formula; symmetry; theory; remark; result
β-In0.5Ga1.5O3/β-AlIn0.25Ga0.75O3 on β-In0.25Ga1.75O3(001); -; an ML model of a dielectric-dependent hybrid+SOC; this method failed a lab check; valence band offset E_v(β-In0.5Ga1.5O3) − E_v(β-AlIn0.25Ga0.75O3) 0.20 eV
Cu24Ag7Pt32Au; P-4m2; ML-DFT (r2SCAN); -; ħω_p 5.12 eV